SnTh4CeBa6As12 in R3 was studied in ML-r2SCAN+rVV10, where its vibrational Helmholtz energy A_vib at 100 K equals 14.2 meV/atom. Within ML-r²SCAN, Sc3GeS2 in Immm is found to have a vibrational Helmholtz energy A_vib at 100 K of 37.9 meV/atom.